- Sr3Ge2Sb2 in Immm: ML-r2SCAN+rVV10 reflectivity (633 nm) 32.5 %
- YZn6Al6 in Immm: ML-r²SCAN reflectivity (633 nm) 75.7 %
- AgRh5 in P6/mmm: ML-r²SCAN reflectivity (633 nm) 78.6 %
- La10Cu9Ge3Pt in P-3: ML-r²SCAN reflectivity (633 nm) 54.3 %
- Cu2ZnAl2 in P4/mbm: ML-r²SCAN reflectivity (633 nm) 75.4 %
- PdY2In in P4/mmm: ML-r²SCAN reflectivity (633 nm) 51.7 %
- ordered Mg0.5Zn1.5Pd in C2/m: ML-r²SCAN reflectivity (633 nm) 74.9 %
- NaSr3Cu22As8 in P-1: ML-r²SCAN reflectivity (633 nm) 47.6 %